ML-r²SCAN+rVV10 shifted to the HSE06 gap gives (HNO3)(CaF2) (Pnma) a birefringence value (Δn) at λ = 589 nm of 0.170.
ML-r²SCAN shifted to the HSE06 gap predicts that orthorhombic CaMgBeWN4 (Pmn21) has a birefringence value (Δn) at λ = 589 nm of 0.063.
ML-r²SCAN+rVV10 shifted to the HSE06 gap gives monoclinic KCrSnSe4 (Pm) a birefringence value (Δn) at λ = 589 nm of 0.65.
ML-r²SCAN+U shifted to the HSE06 gap gives orthorhombic V4Ni2Ag2BiO13 (Pnma) a birefringence value (Δn) at λ = 589 nm of 0.172.
ML-r²SCAN+rVV10 shifted to the HSE06 gap predicts that Cs3K11H3Br4Cl7 (R-3m) has a birefringence value (Δn) at λ = 589 nm of 0.0049.
ML-r²SCAN+U shifted to the HSE06 gap gives monoclinic Ca2Sn(OH)6 (P21/c) a birefringence value (Δn) at λ = 589 nm of 0.0215.
ML-r²SCAN shifted to the HSE06 gap gives trigonal InAsO3 (P-31m) a birefringence value (Δn) at λ = 589 nm of 0.083.
ML-r²SCAN+U shifted to the HSE06 gap predicts that triclinic Mn3S3Te2O16 (P1) has a birefringence value (Δn) at λ = 589 nm of 0.27.
ML-r²SCAN+rVV10 shifted to the HSE06 gap predicts that monoclinic RbPHS3 (Cm) has a birefringence value (Δn) at λ = 589 nm of 0.188.
ML-r²SCAN shifted to the HSE06 gap gives orthorhombic Rb2PbF4 (Pbam) a birefringence value (Δn) at λ = 589 nm of 0.0204.
ML-r²SCAN+rVV10 shifted to the HSE06 gap predicts that BaRa2CaS4 (P2/m) has a birefringence value (Δn) at λ = 589 nm of 0.0124.
ML-r²SCAN+rVV10 shifted to the HSE06 gap predicts that monoclinic SiAg12Sn3Se14 (C2/c) has a birefringence value (Δn) at λ = 589 nm of 0.162.
ML-r²SCAN+rVV10 shifted to the HSE06 gap gives orthorhombic BaYCuOSe2 (Fdd2) a birefringence value (Δn) at λ = 589 nm of 0.149.
ML-r²SCAN+rVV10 shifted to the HSE06 gap predicts that monoclinic Cs2Y2ThO6 (C2/m) has a birefringence value (Δn) at λ = 589 nm of 0.078.
ML-r²SCAN+rVV10 shifted to the HSE06 gap gives K2SmTl2HgCl9 (P21/c) a birefringence value (Δn) at λ = 589 nm of 0.046.
ML-r²SCAN shifted to the HSE06 gap predicts that monoclinic Li2In2GeS6 (Cc) has a birefringence value (Δn) at λ = 589 nm of 0.038.